Estimated by a model fitted to DFT

{"formula": "monoclinic HfO2", "sg": "P21/c", "case": "1NN complex of one Li atom in an interstitial position with Si at a site normally held by Hf", "xc": "ML-estimated HSE06", "binding energy evaluated at mid-gap [eV]": 0.9}
{"formula": "monoclinic ZrO2", "case": "N at an interstitial site adjacent to substitutional C on the O site", "xc": "ML-estimated HSE06", "remark": "shallow levels aren't counted", "+7/+5 level, VBM-referenced [eV]": 0.97}